ML estimates for possibly hypothetical materials (not first-principles results)

monoclinic ZnC5PO3PtH6Cl2 [P2_1/c] by ML-r2SCAN+D4 => formation energy -0.63 eV per atom
Yb3SnO [Pm-3m] by ML-DFT-r2SCAN => resistivity at 300 K 30.1 μΩ cm
orthorhombic magnesium rhodium boride MgRh2B [Pmma] by ML-DFT-r2SCAN => formation energy -0.53 eV per atom
triclinic Ti7Sn(CO3)16 [P-1] by ML-DFT-r2SCAN => bulk modulus 33.1 GPa